Machine-learning estimates, not calculations

[surrogate r2SCAN+rVV10] Fd-3m LaRh2(111) on Pnma Cr3C2(001): work of separation = 3 J/m²
[surrogate r2SCAN+rVV10] trigonal PtTe2(0001)/trigonal CaO2H2(0001) (remark: this method failed a lab check: work of separation): work of separation = 0.25 J/m²
[surrogate r2SCAN+rVV10] hexagonal Mg(0001)/triclinic CaGe2O5(010) (remark: this method failed a lab check: work of separation): work of separation = 0.78 J/m²
[surrogate r2SCAN+rVV10] tetragonal CrO2(101)/tetragonal Mo2N(100): work of separation = 2.78 J/m²
[surrogate r2SCAN+rVV10] hexagonal Co(0001)/hexagonal Ru(10-11): work of separation = 5.04 J/m²
[surrogate r2SCAN+rVV10] orthorhombic PtGe2(110)/cubic Y2C3(110): work of separation = 2.1 J/m²
[surrogate r2SCAN+rVV10] cubic Fe(110)/rhombohedral PtCoO2(0001): work of separation = 5.98 J/m²
[surrogate r2SCAN+rVV10] Fm-3m Ir(111) on P-3m1 BaMg2Sb2(0001) (remark: this method failed a lab check: work of separation): work of separation = 2.32 J/m²
[surrogate r2SCAN+rVV10] cubic Pt(100)/tetragonal Cu2ZnSnS4(001) (remark: this method failed a lab check: work of separation): work of separation = 2.24 J/m²
[surrogate r2SCAN+rVV10] cubic Sc3InN(110)/cubic Co2FeAl(110): work of separation = 2.46 J/m²
[surrogate r2SCAN+rVV10] cubic Cu(110)/cubic FeSi(110) (remark: this method failed a lab check: work of separation): work of separation = 3.52 J/m²
[surrogate r2SCAN+rVV10] orthorhombic Te2SO7(110)/triclinic Mg2V2O7(001): work of separation = 0.68 J/m²
[surrogate r2SCAN+rVV10] cubic ZrN(100)/orthorhombic InBr(010) (remark: this method failed a lab check: work of separation): work of separation = 0.97 J/m²
[surrogate r2SCAN+rVV10] tetragonal ZrH2(101)/orthorhombic BaZnOS(110) (remark: this method failed a lab check: work of separation): work of separation = 1.79 J/m²
[surrogate r2SCAN+rVV10] hexagonal Hf(10-10)/orthorhombic Na2PtO2(001) (remark: this method failed a lab check: work of separation): work of separation = 1.45 J/m²
[surrogate r2SCAN+rVV10] cubic V3Sn(110)/hexagonal Mg(0001): work of separation = 2.6 J/m²
[surrogate r2SCAN+rVV10] R-3m As(0001) on P21/c Co2Al9(101): work of separation = 1.44 J/m²
[surrogate r2SCAN+rVV10] cubic InSb(110)/tetragonal AlInP2(100) [zincblende (110)]: work of separation = 0.71 J/m²
[surrogate r2SCAN+rVV10] cubic V(100)/cubic CsPbBr3(110) (remark: this method failed a lab check: work of separation): work of separation = 1.21 J/m²
[surrogate r2SCAN+rVV10] Pm-3m NiAl(110) on R-3m RbLuS2(10-14) (remark: this method failed a lab check: work of separation): work of separation = 0.73 J/m²
[surrogate r2SCAN+rVV10] hexagonal ZrB2(10-11)/cubic Na2S(111) (remark: this method failed a lab check: work of separation): work of separation = 0.59 J/m²
[surrogate r2SCAN+rVV10] cubic VH2(110)/hexagonal InGaO3(11-20) (remark: this method failed a lab check: work of separation): work of separation = 2.37 J/m²
[surrogate r2SCAN+rVV10] cubic Fe(111)/trigonal BaMg2Sb2(0001) (remark: this method failed a lab check: work of separation): work of separation = 1.95 J/m²
[surrogate r2SCAN+rVV10] tetragonal AgLaOS(001)/cubic CsPbCl3(100): work of separation = 0.85 J/m²
[surrogate r2SCAN+rVV10] hexagonal Ru(10-10)/monoclinic MgV2O6(001) (remark: this method failed a lab check: work of separation): work of separation = 1.5 J/m²
[surrogate r2SCAN+rVV10] Pnma GeSe(100) on F-43m ThNiSn(110): work of separation = 1.26 J/m²
[surrogate r2SCAN+rVV10] P63mc ZnS(0001)A on Fd-3m Si(111): work of separation = 1.58 J/m²
[surrogate r2SCAN+rVV10] cubic IrP3(100)/cubic PbTiO3(100): work of separation = 0.92 J/m²
[surrogate r2SCAN+rVV10] Fd-3m Bi2Ru2O7(100) on Fd-3m ZnAl2S4(100) (remark: this method failed a lab check: work of separation): work of separation = 2.5 J/m²
[surrogate r2SCAN+rVV10] P42/mmc PtS(100) on P63/mmc InSe(0001): work of separation = 0.67 J/m²
[surrogate r2SCAN+rVV10] monoclinic SrGeO3(10-1)/SiO2(110) [I-42d]: work of separation = 1.85 J/m²
[surrogate r2SCAN+rVV10] orthorhombic BaPd(010)/monoclinic Pt5Se4(001): work of separation = 1.49 J/m²